Estimates for ideal, clean interfaces

Fm-3m Ag(100) on I4/mmm Gd2BiO2(103) | ML-predicted r²SCAN+rVV10 | work per unit area to separate the interface into two free surfaces 1.19 J/m²
Cmcm YGe3(010) grown on P-3m1 NiTe2(0001) | ML-predicted r²SCAN+rVV10 | work per unit area to separate the interface into two free surfaces 1.79 J/m²
P6_3/mmc NbSe2(0001) grown on Fdd2 Y3Ge5(010) | ML-predicted r²SCAN+rVV10 | work per unit area to separate the interface into two free surfaces 1.12 J/m²
P6_3/mmc Ru(10-11) grown on I4/mmm La2BiO2(101) | ML-predicted r²SCAN+rVV10 | work per unit area to separate the interface into two free surfaces 2.36 J/m²